Learned estimates of DFT results for materials that may not exist:

[ML-r2SCAN] orthorhombic In2MgSe2S2 (space group Imma, orthorhombic): high-frequency dielectric constant ε∞ (r2SCAN) = 7.00
[ML-r2SCAN] rhombohedral SnMgAc2O6 (space group R-3, rhombohedral): high-frequency dielectric constant ε∞ (r2SCAN) = 4.14